Surrogate-model predictions

{"compound": "α-quartz SiO2", "space_group": "P3221", "system": "nearest-neighbour pair of Be occupying one Si site and the Al_Si substitutional defect", "method": "ML-predicted HSE06", "remark": "shallow levels aren't counted", "transition level above valence band (-1/-2) [eV]": 3.2}
{"compound": "monoclinic ZrO2", "system": "Fe on Zr's site next to interstitial Co", "method": "surrogate HSE06", "remark": "shallow levels aren't counted", "location of ε(+4/+3) above the valence band edge [eV]": 0.05}
{"compound": "Y2O3", "space_group": "Ia-3", "system": "diffusing P interstitials [+5], bixbyite", "method": "surrogate r2SCAN", "hopping barrier for long-range diffusion [eV]": 2.65}
{"compound": "beta-Ga2O3", "space_group": "C2/m", "system": "Fe on Ga's site next to interstitial vanadium (V, which isn't a vacancy)", "method": "surrogate DFT-HSE06", "remark": "shallow levels aren't counted", "double donor level (+2/+1) above Ev [eV]": 2.78}
{"compound": "α-Al2O3", "system": "As_O-O_i complex", "method": "ML-predicted HSE06", "binding energy (Fermi level at the conduction band's bottom) [eV]": -0.08}
{"compound": "zinc-blende SiGe", "space_group": "F-43m", "system": "nearest-neighbour pair of a single In atom replacing Ge and Al occupying one Ge site, an ordered alloy", "method": "ML-predicted HSE06", "remark": "shallow levels aren't counted", "-1/-2 thermodynamic level (from VBM) [eV]": 0.26}
{"compound": "bixbyite In2O3", "system": "one C atom in place of a host In atom immediately neighbouring the N_O substitutional defect", "method": "estimated HSE06", "binding energy (positive if they attract) (between neutral defects) [eV]": 2.2}
{"compound": "SiC", "space_group": "P63mc", "system": "As_int carrying total charge -1, 4H", "method": "surrogate HSE06", "long-range migration barrier [eV]": 1.75}
{"compound": "monoclinic HfO2", "system": "+1 state of the interstitial In atom", "method": "surrogate r2SCAN", "kinetic barrier to long-range diffusion [eV]": 2.2}
{"compound": "zinc-blende ZnTe", "system": "extra, interstitial F atom beside a Ge atom occupying a Zn site", "method": "ML-HSE06", "remark": "shallow levels aren't counted", "position of the +1/-1 level above the VBM [eV]": 1.22}
{"compound": "fluorite CeO2", "system": "In at a Ce site beside an Al atom occupying a Ce site", "method": "surrogate HSE06", "E_B (neutral) [eV]": 1.13}
{"compound": "litharge-type SnO", "system": "As on the O sublattice immediately neighbouring an extra Na atom between lattice sites", "method": "ML-HSE06", "binding energy (positive if they attract) (As_O(-1) + Na_i(+1) → As_O–Na_i(0)) [eV]": 0.46}
{"compound": "wurtzite GaN", "system": "F_N substitution paired with a hafnium atom occupying a gallium site", "method": "ML-predicted HSE06", "complex binding energy with E_F at the conduction band's bottom [eV]": 0.52}
{"compound": "wurtzite AlN", "space_group": "P63mc", "system": "As_Al-Y_Al pair", "method": "ML-HSE06", "binding energy evaluated at mid-gap [eV]": 0.19}
{"compound": "BN", "space_group": "F-43m", "system": "Ge atom at an interstitial site, q = +2, zinc-blende", "method": "ML-HSE06", "long-range migration barrier [eV]": 2.68}
{"compound": "HfZrO4", "space_group": "Pc", "system": "manganese substituting for zirconium next to sodium in place of one hafnium atom, an ordered alloy", "method": "estimated HSE06", "binding energy (positive if they attract) (Mn_Zr(0) + Na_Hf(-2) → Mn_Zr–Na_Hf(-2)) [eV]": 0.74}
{"compound": "hexagonal La2O3", "system": "Be on La's site next to Sn on La's site", "method": "ML-HSE06", "remark": "shallow levels aren't counted", "transition level below conduction band (+2/0) [eV]": 4.24}
{"compound": "bulk 2H-WS2", "system": "Nb_W-Se_S pair", "method": "surrogate HSE06", "defect-pair binding energy for Nb_W(-1) + Se_S(0) → Nb_W–Se_S(-1) [eV]": -0.06}
{"compound": "beta-Si3N4", "system": "Al_Si-Fe_i complex", "method": "ML-predicted HSE06", "binding energy for all-neutral constituents [eV]": 3.42}
{"compound": "zinc-blende GaAs", "system": "Fe-on-Ga substitution and the Si-on-As substitution on neighbouring sites", "method": "estimated HSE06", "remark": "shallow levels aren't counted", "transition level above valence band (-1/-2) [eV]": 1.07}
{"compound": "GeO2", "space_group": "P3121", "system": "B on interstitial sites carrying total charge +1, α-quartz", "method": "estimated r2SCAN", "rate-limiting migration barrier [eV]": 1.51}
{"compound": "zinc-blende ZnS", "system": "C-on-S substitution in the first coordination shell of an extra O atom between lattice sites", "method": "ML-HSE06", "binding energy (positive if they attract) (C_S(-1) + O_i(0) → C_S–O_i(-1)) [eV]": 1.09}
{"compound": "zinc-blende GaP", "system": "first-neighbour pair formed by the Zr-on-Ga substitution and the Re_Ga substitutional defect", "method": "estimated HSE06", "binding energy in the neutral charge state [eV]": 0.56}
{"compound": "molybdenite (MoS2)", "space_group": "P63/mmc", "system": "Re_Mo-Zr_Mo complex", "method": "estimated HSE06", "energy lowering upon pairing, Re_Mo(+1) + Zr_Mo(-2) → Re_Mo–Zr_Mo(-1) [eV]": 0.82}